Values estimated by a neural network for known or invented materials

formula  symmetry  functional  estimated band gap [eV]
Ba2AlGe3  Pmm2  ML-HSE06  0.00
Rb4Sr3Np4O16  I4/m  ML-HSE06  2.89
Mg14Sb6Te3Se2  Cmme  an ML model of an optimally tuned hybrid with spin-orbit coupling  1.89
MnNb2Te6  C2/m  ML-HSE06  0.00